Estimates for ideal, clean interfaces

ML-predicted r2SCAN+rVV10 predicts that the Ba(110)/LaOCl(001) (matlockite structure) interface (remark: this method failed a lab check: a work of adhesion's change between two substrates) has an ideal work of separation of 0.47 J/m2.
ML-predicted r2SCAN+rVV10 gives Pnma Co2Si(001) on Pnma InSbS3(001) (remark: this method failed a lab check: work of separation) an ideal work of separation of 1.6 J/m2.